Machine-learning estimates, not calculations

wurtzite GaN, nearest-neighbour configuration of Fe at an interstitial site and P at a site normally held by Ga by estimated HSE06 => energy lowering upon pairing, P_Ga(+2) + Fe_i(+2) → P_Ga–Fe_i(+4) -1.6 eV
bulk hexagonal BN, complex of Li at a B site and Nb replacing a B atom by ML-predicted HSE06 => binding energy in the neutral charge state 4.56 eV
ZB GaAs, Ta on Ga's site next to interstitial Fe by ML-predicted HSE06 (remark: shallow levels aren't counted) => transition level below conduction band (+1/0) 0.46 eV
baddeleyite (ZrO2), O at an interstitial site and Mg on the Zr sublattice side by side by ML-predicted HSE06 => binding energy for Mg_Zr(-2) + O_i(-2) → Mg_Zr–O_i(-4) -0.42 eV
rhombohedral YOF, interstitial Zr [+4] by estimated HSE06 => hopping barrier for long-range diffusion 2.3 eV
rhombohedral LaAlO3, complex of a vacant Al site and a Na atom at an interstitial site by ML-predicted HSE06 => reaction energy gain for v_Al(0) + Na_i(+1) → v_Al–Na_i(+1) 1.46 eV
cubic Y2O3, first-neighbour pair formed by substitutional Ge on the Y site and Ti occupying one Y site by ML-estimated HSE06 => binding energy for Ge_Y(-1) + Ti_Y(-1) → Ge_Y–Ti_Y(-2) 0.38 eV
HfSiO4 (I41/amd), Re_Hf-Sc_Hf pair by ML-predicted HSE06 => binding energy with pair and constituents neutral 3.8 eV